Estimates, from a fitted model

Table. ML-estimated band gap energy [eV].
Ca<sub>3</sub>K<sub>2</sub>Se<sub>4</sub> (#13): 3.44
CaSrZnSb<sub>2</sub>: 0.62
Ba<sub>2</sub>HgSe<sub>3</sub>: 1.97
K<sub>2</sub>PbNb<sub>2</sub>O<sub>7</sub>: 3.16
In<sub>1.8</sub>Cu<sub>0.2</sub>S<sub>2.85</sub>: 1.72
Mg<sub>2</sub>IrO<sub>4</sub>: 0.94
K2MgSi2O6: 7.18
GePtSe<sub>4</sub>: 1.12
Mn<sub>2</sub>Tl<sub>3</sub>I<sub>5</sub>: 2.81
SrGa<sub>2</sub>As<sub>2</sub>: 0.74
Rb0.2Cs1.8TeI6: 1.50
Bi0.98Au0.02ClO: 3.20
Zn0.92Mn0.08S: 3.49
PdS<sub>3</sub>Si: 2.04
Si<sub>0.1</sub>OPb<sub>0.9</sub>: 2.52
KAlSn<sub>2</sub>S<sub>6</sub>: 2.67
SnSiTe<sub>3</sub>: 0.73
Sr<sub>4</sub>Te<sub>7</sub>: 1.22
RbYS<sub>2</sub>O<sub>8</sub>: 7.55
Cu<sub>0.75</sub>Ag<sub>0.2</sub>Cs<sub>0.4</sub>In<sub>0.6</sub>Te<sub>2</sub> (#122): 0.84
LaLiTeSe: 2.12
CdBiIN<sub>2</sub>: 1.72
NaSPO₆: 7.58
Y<sub>3</sub>ClO<sub>4</sub>: 5.81